Estimates for ideal, clean interfaces

estimated r2SCAN+rVV10 gives Ag3Sn(001) (Pmmn) grown on Ba3V2O8(0001) (R-3m) (remark: this method failed a lab check: work of separation) an interfacial work of separation of 0.55 J/m^2.
estimated r2SCAN+rVV10 gives LaPb3(110) (Pm-3m) grown on Co2FeAl(110) (Fm-3m) an interfacial work of separation of 2.19 J/m^2.